crystal	symmetry	system	functional	result
IrTeS	#156	-	ML-r2SCAN+rVV10	minimum plasma energy ħω_p 3.6 eV
Ca2RhF8	#12	(001) surface plane	ML-DFT-r2SCAN	occupied surface-state energy relative to the VBM 0.23 eV